Machine-learning estimates, not calculations

crystal & method & remark & work of separation W_sep [J m⁻²] \\
\hline
orthorhombic scandium aluminate (001)/cubic cesium hexachloroplumbate(IV) (110) & surrogate r²SCAN+rVV10 & - & 0.63 \\
palladium(111) bonded to TiAl-terminated Ti₃AlC(001) (antiperovskite type) & surrogate r²SCAN+rVV10 & this method has passed no lab check, and failed one on pairs that react & 4.46 \\
Pm-3m TmTl(110) on Pm-3m VIr3(110) & surrogate r²SCAN+rVV10 & - & 4.23 \\
Pm-3n V3Ge(100) on Fm-3m HoTe(100) & surrogate r²SCAN+rVV10 & - & 1.84 \\
P6/mmm BaAg5(11-21) on Pbcn BiVO4(010) & surrogate r²SCAN+rVV10 & this method failed a lab check: work of separation & 0.87 \\
monoclinic Gd₃BiO₃(201̄)/rhombohedral indium monoselenide (0001) & surrogate r²SCAN+rVV10 & - & 0.78 \\
P42/nmc Nb4O5(100) on Cmcm CaSO4(010) & surrogate r²SCAN+rVV10 & this method failed a lab check: work of separation & 1.01 \\
hexagonal zirconium monotelluride (101̄1)/cubic LaZn(110) & surrogate r²SCAN+rVV10 & - & 2.19 \\
tetragonal titanium trialuminide (001)/cubic niobium monoxide (100) & surrogate r²SCAN+rVV10 & - & 3.7 \\
cubic TbHg(111)/monoclinic yttrium disilicate (010) & surrogate r²SCAN+rVV10 & this method failed a lab check: work of separation & 1.79 \\
cubic sodium(100)/tetragonal ditungsten boride (101) & surrogate r²SCAN+rVV10 & - & 1.4 \\
P63/mmc Zr(10-10) on R-3c Fe2O3(10-11) & surrogate r²SCAN+rVV10 & this method failed a lab check: work of separation & 4.05 \\
P213 RuSi(110) on I-42m Cu2ZnSiTe4(110) & surrogate r²SCAN+rVV10 & - & 1.62 \\
cubic gold(111)/cubic lithium(111) & surrogate r²SCAN+rVV10 & - & 2.39 \\
cubic NdCd(100)/cubic platinum(111) & surrogate r²SCAN+rVV10 & - & 4.55 \\
Im-3m W(100) on R-3m RbSmSe2(10-14) & surrogate r²SCAN+rVV10 & this method failed a lab check: work of separation & 1.81 \\